Calculated results with some random noise added

Within approximate HSE06, a vacant B site in h-BN (remark: v_B can rearrange into a lower defect) is found to have a transition level above valence band (-1/-2) of 3.97 eV.
Within approximate HSE06, an In_Si substitution paired with Te substituting for Si in silicon is found to have a +1/0 thermodynamic level (from VBM) of 0.57 eV.
A nearest-neighbor pair of a Nb_Mo substitution and substitutional chlorine on the sulfur sublattice in molybdenite (MoS2) (P63/mmc) was studied in approximate HSE06, where its thermodynamic 0/-1 level above the valence band equals 1.93 eV.
Within approximate HSE06, the first-neighbour pair formed by interstitial H and a vacant Y site in cubic Y2O3 (Ia-3) (remark: the host may rearrange around v_Y–H_i(+2); the host may rearrange around v_Y–H_i(+1)) is found to have a +2/+1 charge-state transition energy above the VBM of 0.9 eV.
Substitutional F on the O sublattice next to N on the O site in sinoite (Si2N2O) was studied in approximate HSE06 (remark: F_O–N_O(-2) has rearranged away from the named sites), where its ε(0/-2) − E_V equals 4.86 eV.
A single C atom replacing O with a single C atom replacing O as its nearest neighbour in HfO2 (Pca21) was studied in approximate HSE06 (remark: a level of C_O–C_O may be missing), where its 0/-1 level relative to the VBM equals 3.95 eV.
Within approximate HSE06, a nearest-neighbor pair of a Mg atom occupying a Si site and Al substituting for Si in α-quartz SiO2 (P3221) (remark: the host may rearrange around Al_Si–Mg_Si(+1); the host may rearrange around Al_Si–Mg_Si(0)) is found to have a +1/0 charge-state transition energy above the VBM of 1.08 eV.
The N_O-Ta_Zr pair in monoclinic ZrO2 was studied in approximate HSE06 (remark: N_O–Ta_Zr(+6) may not be converged), where its transition level above valence band (+6/+5) equals 0.39 eV.